Values estimated by a neural network for known or invented materials.

Within ML-r²SCAN+rVV10, a (110)-oriented tetragonal Ti5Ni3 surface (P4/mmm) is found to have a surface energy γ of 2.24 J/m2.
KAuCl4 (P21/c) was studied in ML-r²SCAN+rVV10 (remark: without LO-TO splitting), where its highest phonon wavenumber at q = 0 (without LO–TO splitting) equals 361 1/cm.
Within ML-DFT-r2SCAN, monoclinic MgY4S7 (Cm) (temp. 300 K) is found to have a kL (no isotope scattering) of 1.40 W/(m·K).
Within ML-DFT-r2SCAN, non-crystalline TiTaSiYOx (Ti:Ta:Si:Y = 52:21:18:9) (remark: a learned potential made the glass) is found to have an energy of formation of -2.95 eV atom⁻¹.
amorphous S82Sr18 oxynitride with 7% N was studied in ML-DFT-r2SCAN (remark: a learned potential made the glass), where its predicted electronic gap counting tail states equals 3.75 eV.
Y3Zn3NiPt2 (Pm) was studied in ML-DFT-r2SCAN, where its E_form equals -0.81 eV atom⁻¹.
The (001) surface of SrMn2O6 (P42/mnm) was studied in ML-DFT-r2SCAN, where its E_vac − EF equals 4.75 eV.
a film of PtSi on 4H-SiC(0001) was studied in ML-DFT-r2SCAN, where its interfacial energy equals 1.35 J/m2.